Estimates, from a fitted model

Table. ML-estimated band gap [eV].
MgZn₃Ga₂Ag₂S₈ 2.9
CoSnO4 1.6
Fe₄Co₁₂SO₁₈ 2.1
Cl0.1Br0.9 2.1
Hf₀.₄Nb₀.₆N₀.₅O₁.₅ 2.2
K2Hg3S4 2.5
LaCrO₄ 1.2
Pnma Li₂BeBr₄ 6.8
Zn₂CuO₃ 2.1
Al₄GeC₄ 2.3
KGeAuSe3 1.9
Cd₄Si₀.₈Sn₀.₂S₆ 2.6
Cs₅LiDyCl₉ 6.9
Na₃ZnSc₄BO₁₀ 4.6
Cr₂HgP₃Se₃S₈ 1.4
Mg₀.₅Fe₀.₅O₂ 1.6
Bi₂Te₀.₅Se₂.₅ 0.28
InTe₄V 0.33
Ca₉B₂C₄Cl₇.₂I₀.₈ 2.3
Zn₃O₀.₂N₁.₈ 1.5
TmNbS0.1O3.9 4.3
Mg₀.₉₆Ca₀.₀₄O 7.6
NaZr1.98Ge0.02CuSe5 1.0
Ba2AgSi2.4B0.6 0.53